Q: What does ML-r²SCAN give for the (Al_Cr + Cr_Al) defect complex in Ga2AlCrSe6 (C2/c, monoclinic) (charge: 0)?
A: The energy to exchange two nearby atoms is 0.30 eV.

Task: estimate the ML-r²SCAN result for La4Zn10Sn3Ge3 (Ibam, orthorhombic).
Answer: plasma frequency 2.76 eV

Task: estimate the ML-r²SCAN result for Y3Cu2Sn4 (C2/m).
Answer: formation energy -0.60 eV per atom

Task: estimate the ML-r²SCAN result for the (100) surface of Zr5Ge3Te (Aea2, orthorhombic).
Answer: adsorption energy of N by r2SCAN -1.77 eV

Q: What does ML-r²SCAN give for Sr3LaIn2Ge12N21 (P2_1, monoclinic)?
A: The electronic permittivity by r2SCAN is 5.17.

Q: What does ML-r²SCAN give for Ge2ZrO (Cc, monoclinic)?
A: The phonon-limited resistivity at 300 K is 39.7 μΩ cm.

Task: estimate the ML-r2SCAN+U result for Li8Ni3W3O18 (P6_3/mmc, hexagonal).
Answer: formation energy -1.94 eV per atom

Q: What does ML-r²SCAN give for Mg4MnRh5 (P4/mmm, tetragonal)?
A: The bulk modulus is 134 GPa.